AlNbO(BO$_3$) [No. 14] was studied in ML-r²SCAN+U, where its E$_f$ equals -2.79 eV atom⁻¹.
orthorhombic Ag$_2$SiO$_3$ (001) with a tetragonal Ba$_2$Nb$_5$O$_9$ (001) overlayer was studied in ML-r²SCAN+rVV10 with HSE06 band edges (remark: this method failed a lab check), where its Schottky barrier Φ$_n$ equals 0.31 eV.